Surrogate-model predictions for possibly hypothetical materials (not first-principles results):

orthorhombic F2 Mo1 O2 [Cmcm, No. 63] | ML-DFT-HSE06 | optical dielectric constant 3.2
SiMoSe6 [C2/m] | ML-r²SCAN+rVV10 | formation energy from the elements -0.4 eV atom⁻¹